- Pt3Sn(111) on top of zinc gallate (001): ML-r2SCAN+rVV10 (remark: this method failed a lab check) reversible work per unit area to separate the interface into two free surfaces 1.23 J/m^2
- PtOF2 [Pca21], Nd on Pt's site: ML-r2SCAN+rVV10 with HSE06 band edges (remark: further charges may be stable; 4f levels left out) E(0/-) - E_VBM 0.79 eV
- Li7USe6 [R3, No. 146], interchange of one Li atom and one U atom, charge: 0: ML-r2SCAN meta-GGA ΔE for site exchange of a nearby atom pair 1.78 eV
- calcium iodide (0001) deposited on beryllium oxide (10-10): ML-r2SCAN+rVV10 with HSE06 band edges valence band offset of the film with respect to the substrate 1.55 eV
- SnMnTeO6 [P-31c, No. 163], T = 300 K: ML-r2SCAN meta-GGA isotope-pure lattice thermal conductivity (LTC) 10.7 W/m-K
- amorphous As13Sb5Se82: ML-HSE06 hybrid DFT (remark: a learned potential made the glass) estimated Eg excluding tail states 1.99 eV
- Mg8In2Ga6Pd [Pm, No. 6]: ML-r2SCAN meta-GGA incompressibility 55 GPa
- tungsten(110) on top of tin dioxide (110): ML-r2SCAN+rVV10 (remark: this method failed a lab check) reversible work per unit area to separate the interface into two free surfaces 2.58 J/m^2
- IrPt5 [Cmmm, No. 65], (131) facet: ML-r2SCAN meta-GGA CO adsorption energy using the regularized-restored SCAN (r²SCAN) functional -2.27 eV
- KNaYNbO5 [P4/nmm, No. 129], (112) facet, from the bulk band edges: ML-HSE06 hybrid DFT ionisation energy 5.64 eV
- CaGeSe3 [P21/c, No. 14]: ML-r2SCAN+rVV10 conduction-band effective mass 0.84 mₑ
- LiZrGa [P4/nmm, No. 129], (001) facet: ML-r2SCAN meta-GGA E_vac − EF 3.13 eV
- CaMgRu [P-62m]: ML-r2SCAN meta-GGA ΔEf 0.06 eV per atom
- Al2BiP [I-42d, No. 122]: ML-HSE06 hybrid DFT high-frequency dielectric constant 10.3
- Na2CaF4 [I4/mmm, No. 139]: ML-r2SCAN+rVV10 estimated bandgap energy 6.79 eV
- a-SiO2/a-HfO2 heterostructure with a ternary oxide interlayer of 75 cation% C and 25 cation% Sc: ML-r2SCAN meta-GGA (remark: a learned potential made the glass; this method failed a lab check; the HfO2 is largely crystalline) Vt shift -0.460 V